Approximate values from a learned model for known or invented materials (not calculations):

Crystal  Space group  Case  Method  Remark  Result
NaCu2VS4  Ama2  Cu on V's site  ML-r2SCAN with HSE06 band edges  further charges may be stable  (0/−1) level relative to the valence band maximum 0.96 eV
orthorhombic Zn2GaO2N  Cmc21  phosphorus-on-nitrogen substitution (PN)  ML-r2SCAN with HSE06 band edges  further charges may be stable  (+1/0) level relative to the valence band maximum 0.88 eV
monoclinic In3AlN4  Cm  tin-on-indium substitution (SnIn)  ML-HSE06  further charges may be stable  (+1/0) level relative to the valence band maximum 1.38 eV
La3Ge2Cl  Immm  (011) surface  ML-r2SCAN  -  surface energy 0.77 J m-2